Estimated by a model fitted to DFT

| crystal | symmetry | case | functional | result |
|---|---|---|---|---|
| zinc-blende InP | F-43m | N on P's site next to interstitial Ni | surrogate HSE06 | binding energy (positive if they attract) (N_P(0) + Ni_i(+2) → N_P–Ni_i(+2)) 0.08 eV |
| hexagonal GeO₂ | - | F-for-O substitution paired with a Mg-for-Ge substitution (FO–MgGe) | ML-predicted HSE06 | binding energy (positive if they attract) (F_O(+1) + Mg_Ge(-2) → F_O–Mg_Ge(-1)) 2.83 eV |
| cubic BN | - | Fe-for-B substitution paired with a Ge-for-B substitution (FeB–GeB) | ML-HSE06 | binding energy (positive if they attract) (Fe_B(-1) + Ge_B(-1) → Fe_B–Ge_B(-2)) 0.71 eV |
| monoclinic ZrO₂ | - | interstitial H atom paired with an interstitial Li atom (Hᵢ–Liᵢ) | estimated HSE06 | binding energy (positive if they attract) (H_i(+1) + Li_i(+1) → H_i–Li_i(+2)) -0.04 eV |
| β-Ga₂O₃ | - | interstitial Be atom paired with an O interstitial (Beᵢ–Oᵢ) | ML-estimated HSE06 | binding energy (positive if they attract) (Be_i(+2) + O_i(0) → Be_i–O_i(+2)) 0.36 eV |
| rutile (TiO₂) | - | F-for-O substitution paired with a Ge-for-Ti substitution (FO–GeTi) | ML-estimated HSE06 | binding energy (positive if they attract) (F_O(0) + Ge_Ti(0) → F_O–Ge_Ti(0)) -0.01 eV |
| α-quartz SiO2 | P3221 | vacancy of Si next to interstitial H | estimated HSE06 | binding energy (positive if they attract) (between neutral defects) 4.84 eV |
| cubic BAs | - | antisite As on the B sublattice paired with a S-for-As substitution (AsB–SAs) | estimated HSE06 | binding energy (positive if they attract) (As_B(0) + S_As(+1) → As_B–S_As(+1)) 1.23 eV |
| diamond cubic Si | Fd3̄m | vacancy paired with an interstitial C atom (V(Si)–Cᵢ) | ML-predicted HSE06 | binding energy (positive if they attract) (v_Si(-1) + C_i(0) → v_Si–C_i(-1)) 3 eV |
| InGaZnO₄ | P2/m | Hf-for-Ga substitution paired with the Zn vacancy (HfGa–VZn), ordered alloy | ML-predicted HSE06 | binding energy (positive if they attract) (between neutral defects) 2.5 eV |
| HfO2 | Pca21 | C on Hf's site next to Se on O's site | surrogate HSE06 | binding energy (positive if they attract) (C_Hf(0) + Se_O(0) → C_Hf–Se_O(0)) 2.38 eV |
| 4H-SiC | P63mc | Ru on C's site next to interstitial O | estimated HSE06 | binding energy (positive if they attract) (between neutral defects) 2.2 eV |
| α-Al₂O₃ | - | B-for-Al substitution paired with a C-for-O substitution (BAl–CO) | ML-predicted HSE06 | binding energy (positive if they attract) (Fermi level at the conduction band's bottom) 0 eV |
| 2H-WS₂ | - | N-for-S substitution paired with an interstitial Cu atom (N(S)–Cuᵢ) | ML-estimated HSE06 | binding energy (positive if they attract) (N_S(-1) + Cu_i(+1) → N_S–Cu_i(0)) 1.25 eV |
| beta-Si₃N₄ | - | Re-for-Si substitution paired with a N interstitial (Re(Si)–Nᵢ) | surrogate HSE06 | binding energy (positive if they attract) (Fermi level at the conduction band's bottom) -0.59 eV |
| zinc-blende GaP | F-43m | Be on Ga's site next to interstitial Cr | estimated HSE06 | binding energy (positive if they attract) (Be_Ga(-1) + Cr_i(+1) → Be_Ga–Cr_i(0)) 0.75 eV |